Machine-learning estimates, not calculations

| formula | theory | remark | work of separation W_sep [J/m2] |
|---|---|---|---|
| rhodium(110) [Fm-3m] deposited on potassium hexafluorosilicate (110) [Fm-3m] | estimated r²SCAN+rVV10 | this method failed a lab check: work of separation | 0.5 |
| C2/m CuAl(001) on Pm-3m PaIr3(100) | estimated r²SCAN+rVV10 | - | 5.6 |
| PdCoO2(0001) [R-3m] deposited on calcium carbonate (10-11) [R-3c] | estimated r²SCAN+rVV10 | this method failed a lab check: work of separation | 1.1 |
| copper dialuminide (110) [I4/mcm] deposited on LaZn5(0001) [P6/mmm] | estimated r²SCAN+rVV10 | - | 2.5 |
| HgCdTe2(100) [P-4m2] [zincblende (110)] deposited on tricalcium tungstate (010) [P21/c] | estimated r²SCAN+rVV10 | - | 0.5 |
| hafnium diboride (10-11) [P6/mmm] deposited on niobium monoboride (010) [Cmcm] | estimated r²SCAN+rVV10 | - | 4.4 |
| yttrium monosilicide (001) [Cmcm] deposited on yttrium fluorosulfide (0001) [P63/mmc] | estimated r²SCAN+rVV10 | this method failed a lab check: work of separation | 1.1 |
| I4/mmm WSi2(001) on F-43m GaP(110) | estimated r²SCAN+rVV10 | this method failed a lab check: work of separation | 1.8 |